ML-DFT-r2SCAN predicts that YZn2Ge2 (space group P4/nmm) has a plasma energy ħω_p of 5.2 eV.